According to ML-r²SCAN+rVV10 with HSE06 band edges, a film of ZnSe(110) on As₂Se₃(010) has a valence band offset ΔE_v (positive if lower in the substrate) of -0.24 eV.
According to ML-HSE06, the (1-10) surface of triclinic Re₂Se₄V in P1, #1 (from the bulk band edges) has an ionization energy of 5.38 eV.
At the ML-r2SCAN level, NaLi2P3H9N3O9 in R-3 shows a conduction-band effective mass of 0.58 m₀.
At the ML-HSEsol level, Hg3CdSe4 in P-43m shows a heat of formation of -0.39 eV/atom.
According to ML-r²SCAN with HSE06's shift, amorphous Ta67Ge33 oxynitride with 7% N (remark: a learned potential made the glass; this method failed a lab check) has an estimated optical band gap E_g from the Tauc plot of 4.34 eV.
According to ML-r2SCAN, Sc6Zn5Co4Pt2 in I4mm has an incompressibility of 107 GPa.
According to ML-r²SCAN+U, the (001) surface of NiRh2O4 in P4122 (from the bulk band edges) has an ionization energy of 5.07 eV.
At the ML-r²SCAN+rVV10 level, amorphous Nb48Ta26Hf16Ge10 oxide (remark: a learned potential made the glass) shows an E of 79 GPa.
According to ML-r²SCAN+U+rVV10, triclinic Cl₈CsLi₂Mo in P-1, #2 has a hole eff. mass of 4.9 m₀.
At the ML-r2SCAN level, orthorhombic LaPd₂Y in Amm2, #38 shows a ħω_p of 4.30 eV.
At the ML-r2SCAN level, the (211) surface of TiIn2Al in P4/mmm shows a vacuum work function of 4.14 eV.
At the ML-HSE06 level, the (010) surface of orthorhombic AlBa₂BiS₅ in Pnma, #62 (from the bulk band edges) shows an ionization energy of 4.42 eV.
According to ML-r2SCAN, orthorhombic Hf₂SnY in Cmcm, #63 has a shear modulus μ of 50 GPa.
At the ML-r²SCAN with HSE06 band edges level, selenium replacing oxygen in monoclinic CaO₁₀S₃ in P2₁/c, #14 (remark: further charges may be stable) shows a (0/+1) level relative to the valence band maximum of 1.67 eV.
According to ML-r²SCAN+rVV10, the (101) surface of Zn3Fe2SiS8 in P-4 has an ionization energy of 6.16 eV.
According to ML-r2SCAN, largely disordered AlIr deposited on SiO₂ (remark: a learned potential made the glass; this method failed a lab check) has an effective metal work function of 4.23 eV.
At the ML-r2SCAN level, tetragonal Cu₄K₂Ni₂S₅ in I4/mmm, #139 shows a shear modulus μ of 21.7 GPa.
According to ML-r2SCAN, the (10-14) surface of rhombohedral cesium lead trifluoride has a specific surface energy of 0.18 J m⁻².
At the ML-r²SCAN+rVV10 level, C15H17N3O in P-1 (remark: without LO-TO splitting) shows an ω_max(Γ) of 3231 cm^-1.
According to ML-r2SCAN, the (001) surface of tetragonal Al₃Sn in P4/nmm, #129 has a vacuum work function of 4.44 eV.
According to ML-r2SCAN, rhombohedral Co₉Mo₂₈Ni in R-3m, #166 (remark: without LO-TO splitting) has an ω_max(Γ) of 314 cm^-1.
At the ML-r²SCAN+U level, tetragonal CoMnO₆Ta in P4₂nm, #102 shows a conduction-band effective mass of 1.12 m₀.
According to ML-r²SCAN+rVV10, F-43m SiC(110) on R-3m CaCN2(01-12) (remark: this method failed a lab check) has an interface separation energy of 1.31 J m⁻².
According to ML-r²SCAN+rVV10, Bi₂O₂Se(103) with an AgAlSe₂(101) overlayer (remark: this method failed a lab check) has an interface separation energy of 0.87 J m⁻².
At the ML-r2SCAN level, Ba4Hf3Ag2Mo6C10 in C2 shows an incompressibility of 111 GPa.
At the ML-r2SCAN level, orthorhombic scandium molybdate (Sc₂Mo₃O₁₂) in Pbcn, #60 (remark: without LO-TO splitting) shows an ω_max(Γ) of 1014 cm^-1.
At the ML-r2SCAN level, orthorhombic Ba₂Ga₃In₅Pt₃Zn₇ in Ibam, #72 shows a shear modulus μ of 29.9 GPa.
At the ML-HSE06 level, triclinic N₁₂Th₁₁ in P-1, #2 shows an estimated band-gap energy of 0.00 eV.
According to ML-r2SCAN, orthorhombic AlF₅Ra in P2₁2₁2₁, #19 has a conduction-band effective mass of 0.47 m₀.
At the ML-HSE06 with spin–orbit coupling level, the InAs₀.₂₅P₀.₇₅/Al₀.₀₆₂₅Ga₀.₉₃₇₅As₀.₄₃₇₅Sb₀.₅₆₂₅ heterojunction grown on In₀.₃₇₅Al₀.₆₂₅As(001) (remark: this method failed a lab check) shows a conduction band offset ΔE_c (positive if lower in the first layer) of 0.42 eV.
At the ML model of a learned potential level, amorphous Se oxynitride with 37% N shows a volumetric mass density of 3.72 g/cm^3.
According to ML-r2SCAN, bismuth dissolved at low concentration in tungsten (W) has an enthalpy of solution from the pure element of 3.99 eV.